Estimated by a model fitted to DFT

Within ML-r2SCAN+rVV10, a B₁₃C₂ (0001)/Hf (101̄1) stack is found to have an interface separation energy of 5.04 J/m2.

Within ML-r2SCAN+rVV10, Pm-3m NbO(100) on Fm-3m Th(111) is found to have an interface separation energy of 2.97 J/m2.

Pm-3m Ba3SnO(100) on P42/mnm IrO2(101) was studied in ML-r2SCAN+rVV10, where its interface separation energy equals 2.46 J/m2.

Within ML-r2SCAN+rVV10, a Ti₃AlN (100)/Na (100) stack is found to have an interface separation energy of 0.9 J/m2.

Within ML-r2SCAN+rVV10, a Hf (0001)/YZn (110) stack is found to have an interface separation energy of 2.89 J/m2.

Within ML-r2SCAN+rVV10, P-6m2 LiPd(0001) on Cmc21 Zn2PN3(100) (remark: this method failed a lab check: work of separation) is found to have an interface separation energy of 1.63 J/m2.

Ce (111) on scheelite-type HfGeO₄ (001) was studied in ML-r2SCAN+rVV10 (remark: this method failed a lab check: a work of adhesion's change between two substrates), where its work of interfacial separation per unit area equals 2.78 J/m2.

CoAl (110) on orthorhombic perovskite-type LaInO₃ (010) was studied in ML-r2SCAN+rVV10 (remark: this method failed a lab check: a work of adhesion's change between two substrates), where its work of interfacial separation per unit area equals 2.37 J/m2.

Within ML-r2SCAN+rVV10, an Au (110)/HfB₂ (101̄1) stack is found to have an interface separation energy of 2.89 J/m2.

a SrTa₂O₆ (001)/YAlO₃ (001) stack was studied in ML-r2SCAN+rVV10, where its interface separation energy equals 1.73 J/m2.

Within ML-r2SCAN+rVV10, a LaCuOSe (100)/PbS (100) stack is found to have an interface separation energy of 0.66 J/m2.

Fm-3m Au(100) on F-43m AlP(100) was studied in ML-r2SCAN+rVV10 (remark: this method failed a lab check: work of separation), where its interface separation energy equals 1.8 J/m2.

I4/m Ti5Se4(110) on I4/mmm NbGa3(001) was studied in ML-r2SCAN+rVV10, where its interface separation energy equals 1.47 J/m2.

P6/mmm SrPd5(10-10) on P-62m Pd2Si(10-10) was studied in ML-r2SCAN+rVV10, where its interface separation energy equals 3.4 J/m2.

a Hf₃AlN (010)/NaI (100) stack was studied in ML-r2SCAN+rVV10 (remark: this method failed a lab check: work of separation), where its interface separation energy equals 0.91 J/m2.

Within ML-r2SCAN+rVV10, Co(0001) on Zr-ended Zr2SnC(0001) (211 MAX structure) (remark: this method has passed no lab check, and failed one on pairs that react) is found to have a work of interfacial separation per unit area of 4.59 J/m2.

Pb (111) on wurtzite-type ZnO (112̄0) was studied in ML-r2SCAN+rVV10 (remark: this method failed a lab check: a work of adhesion's change between two substrates), where its work of interfacial separation per unit area equals 0.73 J/m2.

a TiW (100) [bcc (100)]/ThRh₃ (100) stack was studied in ML-r2SCAN+rVV10, where its interface separation energy equals 5.98 J/m2.

Within ML-r2SCAN+rVV10, Cmcm ScSi(001) on Fd-3m LuRh2(111) is found to have an interface separation energy of 3.87 J/m2.

a cubic TaN (100)/tetragonal HfO₂ (001) stack was studied in ML-r2SCAN+rVV10 (remark: this method failed a lab check: work of separation), where its interface separation energy equals 2.17 J/m2.

Within ML-r2SCAN+rVV10, a PrB₆ (111)/ε-GaSe (0001) stack (remark: this method failed a lab check: work of separation) is found to have an interface separation energy of 0.3 J/m2.

Within ML-r2SCAN+rVV10, Ga (010) on CuAl2-type Ni₂B (112) (remark: this method has passed no lab check, and failed one on pairs that react) is found to have a work of interfacial separation per unit area of 3.22 J/m2.

Within ML-r2SCAN+rVV10, a Zr (101̄0)/YCo₅ (101̄0) stack is found to have an interface separation energy of 4.75 J/m2.

Within ML-r2SCAN+rVV10, I41/a BaWO4(001) on Pa-3 FeS2(100) is found to have an interface separation energy of 1.18 J/m2.

P63/m Nb3S4(10-10) on F-43m InSb(110) was studied in ML-r2SCAN+rVV10 (remark: this method failed a lab check: work of separation), where its interface separation energy equals 1.15 J/m2.

Within ML-r2SCAN+rVV10, Pnma Ni3B(010) on Fm-3m Co(100) is found to have an interface separation energy of 4.94 J/m2.

Within ML-r2SCAN+rVV10, an YAg (110)/SrTiO₃ (100) stack (remark: this method failed a lab check: work of separation) is found to have an interface separation energy of 2.64 J/m2.

P63/mmc Nd(0001) on C2/m Y2Si2O7(110) was studied in ML-r2SCAN+rVV10 (remark: this method failed a lab check: work of separation), where its interface separation energy equals 1.1 J/m2.

a Ti₃InN (110)/ZrH₂ (101) stack was studied in ML-r2SCAN+rVV10, where its interface separation energy equals 3 J/m2.

a RbCl (100)/Li₃Sb (100) stack was studied in ML-r2SCAN+rVV10, where its interface separation energy equals 0.65 J/m2.

Within ML-r2SCAN+rVV10, Mg(0001) on Ta2Si(101) (CuAl2 structure) (remark: this method has passed no lab check, and failed one on pairs that react) is found to have a work of interfacial separation per unit area of 2.22 J/m2.

Within ML-r2SCAN+rVV10, Cmc21 Si2N2O(100) on P63mc BeO(0001)A is found to have an interface separation energy of 4.53 J/m2.